Calculated results with some random noise added

## monoclinic HfO2, first-neighbour pair formed by substitutional Sr on the Hf site and Lu substituting for Hf
approximate HSE06 results
remark: the host may rearrange around Lu_Hf–Sr_Hf(0); the host may rearrange around Lu_Hf–Sr_Hf(-1)
transition level for 0/-1 relative to the VBM: 1.16 eV